copper tantalum selenide (P-43m, cubic), neutral missing selenium atom, Se-rich limit
functional: ML-HSE
formation energy E_f: 4.09 eV

barium strontium ruthenium oxide (Ba3SrRu2O9) (P-3m1, trigonal), neutral missing ruthenium atom, Ru-rich limit
functional: ML-r²SCAN
formation energy E_f: 7.45 eV

RbLaS2O8 (P2/c, monoclinic), neutral missing rubidium atom, Rb-rich limit
functional: ML-r²SCAN
formation energy E_f: 6.42 eV

thulium magnesium zirconium nitride (Tm4Mg3Zr8N15) (Cm, monoclinic), neutral missing nitrogen atom, N-rich limit
functional: ML-r²SCAN
formation energy E_f: 4.13 eV

Mo5Pt3 (Cmmm), neutral Pt vacancy, Pt-rich
functional: ML-r²SCAN
formation energy E_f: 2.98 eV

cobalt tantalum oxide (CoTaO4) (Cmcm, orthorhombic), neutral missing oxygen atom, O-rich limit
functional: ML-r2SCAN+U
formation energy E_f: 3.76 eV

Sb2FeIr4Ge3 (P-4m2, tetragonal), neutral missing antimony atom, Sb-rich limit
functional: ML-r²SCAN
formation energy E_f: 2.30 eV

ordered La6Mg0.5Hg0.5Se4 (Cmm2, orthorhombic), neutral missing selenium atom, Se-rich limit
functional: ML-r2SCAN+rVV10
formation energy E_f: 4.96 eV

Nb3V4Sn2 intermetallic (P-3m1, trigonal), neutral missing tin atom, Sn-rich limit
functional: ML-r²SCAN
formation energy E_f: 3.40 eV

Ni2TiGe (Fm-3m), neutral Ti vacancy, Ti-rich
functional: ML-r²SCAN
formation energy E_f: 0.93 eV

NbNaTeO6 (Ima2, orthorhombic), neutral missing oxygen atom, O-rich limit
functional: ML-r²SCAN
formation energy E_f: 2.21 eV

TiV5N3 (Cm), neutral N vacancy, N-rich
functional: ML-r²SCAN
formation energy E_f: 3.36 eV

Ge3N4 (Imma), neutral Ge vacancy, Ge-rich
functional: ML-r²SCAN
formation energy E_f: 6.03 eV

CaGe2S5 (Pbam, orthorhombic), neutral missing germanium atom, Ge-rich limit
functional: ML-r²SCAN
formation energy E_f: 2.45 eV

yttrium scandium selenide (YSc3Se6) (P21/m, monoclinic), neutral missing selenium atom, Se-rich limit
functional: ML-r²SCAN
formation energy E_f: 2.99 eV

MnFeP2O8 (C2, monoclinic), neutral missing manganese atom, Mn-rich limit
functional: ML-r²SCAN
formation energy E_f: 7.73 eV

magnesium lanthanum germanide (Mg5La4Ge) (P4/mmm, tetragonal), neutral missing magnesium atom, Mg-rich limit
functional: ML-r²SCAN
formation energy E_f: 0.91 eV

titanium sulfide (Ti5S8) (C2/m, monoclinic), neutral missing sulfur atom, S-rich limit
functional: ML-r2SCAN+rVV10
formation energy E_f: 3.37 eV

YBa3B9O18 (P63/m, hexagonal), neutral missing oxygen atom, O-rich limit
functional: ML-r²SCAN
formation energy E_f: 6.05 eV

TiNi2Zn intermetallic (P4/mmm, tetragonal), neutral missing titanium atom, Ti-rich limit
functional: ML-r²SCAN
formation energy E_f: 2.32 eV

cadmium hafnium nitride (CdHfN2) (R-3m, rhombohedral), neutral missing nitrogen atom, N-rich limit
functional: ML-r²SCAN
formation energy E_f: 2.59 eV

ordered In0.375Ga0.125Al0.5As (P-4, tetragonal), neutral missing arsenic atom, As-rich limit
functional: ML-r²SCAN
formation energy E_f: 3.46 eV

Ba6Ca2Sb2Se5 (R-3m), neutral Se vacancy, Se-rich
functional: ML-r2SCAN+rVV10
formation energy E_f: 5.11 eV

Y2PSe (Cmcm, orthorhombic), neutral missing selenium atom, Se-rich limit
functional: ML-r²SCAN
formation energy E_f: 4.68 eV